Crystal, Symmetry, Case, Theory, Remark, Result
Ba7Ca2Mn5O20, C2, -, ML-r²SCAN+U, -, predicted bandgap energy 1.5 eV
Al0.1875Ga0.8125P/Zn0.375Cd0.625Se on GaAs(110), -, -, ML-HSE06 + spin-orbit coupling, this method failed a lab check, barrier height for electrons going from the first layer to the second layer -0.5 eV
single-layer MoS2/RhTe2 interface, -, -, ML-r²SCAN+rVV10 with HSE06 band edges, this method failed a lab check, ΦBn 0.8 eV
Dy2Hf4O11, P-1, -, ML-r2SCAN meta-GGA, -, bulk modulus B 187 GPa
MgMoSeO6, P21212, molybdenum-on-selenium antisite, ML-HSE06 hybrid DFT, further charges may be stable, (0/-) level relative to the valence band maximum 3.7 eV
V3Rh8C5, C2/m, -, ML-r2SCAN meta-GGA, -, shear modulus 117 GPa
Si0.74B0.14Zn0.12O1.81 glass, -, -, ML-r²SCAN+rVV10, a learned potential made the glass, E 55 GPa
Th2CoSi3, Cmc21, -, ML-r2SCAN meta-GGA, -, shear modulus 64 GPa